Calculated results with some random noise added

When a hydrogen atom at an interstitial site beside substitutional oxygen on the nitrogen sublattice in β-Si3N4 is calculated with approximate HSE06 (remark: the host may rearrange around O_N–H_i(0)), the (0/-2) level measured from the valence band maximum is 5.35 eV. We ran approximate HSE06 on N on O's site next to interstitial H in β-Ga2O3 (remark: N_O–H_i(+5) may not be converged) and found that its thermodynamic charge transition level (+5/+3) from the valence band is 1.05 eV. When Sb substituting for Si and Zn at a site normally held by Si on neighbouring sites in diamond cubic Si [Fd-3m] is calculated with approximate HSE06, the transition level for 0/-1 relative to the VBM is -0.24 eV. We ran approximate HSE06 on a Ti_Hf substitution beside fluorine on the oxygen site in monoclinic HfO2 and found that its transition level for 0/-1 relative to the VBM is 5.22 eV. We ran approximate HSE06 on interstitial H in h-BN and found that its +1/-1 ionization level above the VBM is 3.03 eV. When the In_Zn-V_O complex in wurtzite ZnO [P63mc] is calculated with approximate HSE06, the transition level above valence band (+3/+1) is 1.29 eV. When a vacancy of O next to a vacancy of O in HfSiO4 [I41/amd] is calculated with approximate HSE06, the position of the +1/0 level above the VBM is 4 eV. We ran approximate HSE06 on a H_i interstitial beside a Mo_In substitution in bixbyite In2O3 and found that its transition level for +3/+2 relative to the VBM is 2.17 eV. We ran approximate HSE06 on Al on the Hf sublattice as a nearest neighbour of Y on the Zr sublattice in HfZrO4 [Pc] (an ordered alloy) (remark: the host may rearrange around Al_Hf–Y_Zr(0)) and found that its 0/-2 ionization level above the VBM is 1.94 eV. We ran approximate HSE06 on the first-neighbour pair formed by the F-on-O substitution and Y substituting for Zr in monoclinic ZrO2 [P21/c] and found that its (0/-1) level measured from the valence band maximum is 5.31 eV. When a zinc atom occupying an aluminum site beside fluorine substituting for oxygen in alpha-Al2O3 [R-3c] is calculated with approximate HSE06, the transition level above valence band (+1/0) is 0.26 eV. We ran approximate HSE06 on Mg at a site normally held by Si immediately neighbouring the C-on-Si substitution in alpha-quartz SiO2 [P3221] (remark: the host may rearrange around C_Si–Mg_Si(+1); C_Si–Mg_Si can rearrange into a lower defect) and found that its thermodynamic +1/0 level above the valence band is 1.07 eV. We ran approximate HSE06 on interstitial H in wurtzite BeO [P63mc] and found that its position of the +1/-1 level above the VBM is 6.01 eV. We ran approximate HSE06 on a vacancy on the C sublattice with S on the C sublattice as its nearest neighbour in 4H-SiC and found that its +3/+2 thermodynamic level (from VBM) is 0.71 eV. We ran approximate HSE06 on a vacancy of Al next to interstitial H in rhombohedral LaAlO3 (remark: the host may rearrange around v_Al–H_i(+1); the host may rearrange around v_Al–H_i(0)) and found that its (+1/0) level measured from the valence band maximum is 0.82 eV.